Estimated by a model fitted to DFT

formula	space group	system	functional	result
monoclinic HfO2	P21/c	Ca on Hf's site next to interstitial C	ML-estimated HSE06	pair binding energy (Ca(Hf) (q = -2) + C(i) (q = -2) -> (Ca(Hf)-C(i)) (q = -4), positive = bound) -0.54 eV
alpha-Al2O3	R-3c	Ga on Al's site next to Ta on Al's site	estimated HSE06	pair binding energy (neutral pair from neutral constituents, positive = bound) 0.23 eV
GaN	-	Mg(Ga)-Zr(Ga) pair	estimated HSE06	pair binding energy (neutral pair from neutral constituents, positive = bound) 3.6 eV